CdZrTeO6 (space group P312) by ML-r2SCAN+rVV10 -> ΔEf with SOC -2.02 eV atom⁻¹
La4NiRh2 (space group C2/m) by ML-r²SCAN -> stiffness matrix element C12 39 GPa